At the ML-r2SCAN+rVV10 level, K$_{3}$GaSe$_{3}$ (No. 14) shows an effective hole mass of 5.1 m₀.